Surrogate-model predictions

- I41/amd YSi2(001) on Pm-3m Ba3SnO(100): estimated r²SCAN+rVV10 work per unit area to separate the interface into two free surfaces 1.64 J m⁻²
- film of KMgF$_{3}$(100) on Cu$_{2}$ZnSnSe$_{4}$(100): estimated r²SCAN+rVV10 work per unit area to separate the interface into two free surfaces 0.22 J m⁻²
- P4/mmm CuAu(001) on P63mc BeO(11-20): estimated r²SCAN+rVV10 (remark: this method failed a lab check: work of separation) work per unit area to separate the interface into two free surfaces 1.02 J m⁻²
- film of Mg$_{2}$Ge(111) on MgAl$_{2}$O$_{4}$(111): estimated r²SCAN+rVV10 work per unit area to separate the interface into two free surfaces 2.59 J m⁻²